Approximate values from a learned model for real and hypothetical materials (not first-principles results):

When Si₂MoS₄ in P321, no. 150 is calculated with ML-r2SCAN+U, the B0 is 26.9 GPa.

When La₄Al₂Zn₃Si₃N₁₂ in P3, no. 143 is calculated with ML-DFT (r2SCAN) (remark: without LO-TO splitting), the top zone-centre optical mode is 907 cm-1.

When a Pr₂O₂S(0001)/TiO₂(110) (P4₂/mnm) stack is calculated with ML-r2SCAN+rVV10 (remark: this method failed a lab check), the work of separation (WoS) is 0.90 J m-2.

When a V_O⁰ center in SmTaO₄ in Cmc2₁, no. 36 (O-rich) is calculated with ML-DFT (r2SCAN), the ΔEf is 6.47 eV.

We ran ML-DFT (r2SCAN) on MnCu₈Zn₂ in P-1, no. 2 and found that its estimated VBM–CBM gap is 0.00 eV.

We ran ML-DFT (r2SCAN) on melt-quenched amorphous Si₂₁.₄Al₁₄Ti₃.₅O₄₂.₂N₁₉ (remark: a learned potential made the glass) and found that its formation energy is -2.35 eV/atom.

We ran ML-r2SCAN+rVV10 on the (031) surface of Ni₃SnGe₃SiP₆ in Cm, no. 8 and found that its surface energy σ is 1.22 J m-2.

When MoPt2Si3 in Pmc21 is calculated with ML-DFT (r2SCAN), the estimated VBM–CBM gap is 0.00 eV.

We ran ML-HSE06 + spin-orbit coupling on an In₀.₁₂₅Al₀.₁₈₇₅Ga₀.₆₈₇₅As/Al₀.₃₁₂₅Ga₀.₆₈₇₅As₀.₅P₀.₅ heterostructure on Al₀.₇₅Ga₀.₂₅P(001) (remark: this method failed a lab check) and found that its conduction-band offset (second layer minus the first layer) is 0.01 eV.

When a ZnCdSe (43.75% Zn)/MgS heterostructure on Zn₀.₆₂₅Cd₀.₃₇₅Se(001) is calculated with ML-HSE06 + spin-orbit coupling (remark: this method failed a lab check), the valence-band offset (first layer minus the second layer) is 1.50 eV.

When Mg₃FeInN₄ in P1, no. 1 is calculated with ML-hybrid DFT (HSE06), the high-frequency relative permittivity is 6.03.

We ran ML-DFT (r2SCAN) on Sn in the Cu matrix (T = 700 K) and found that its ΔG_seg at grain boundaries is -0.61 eV.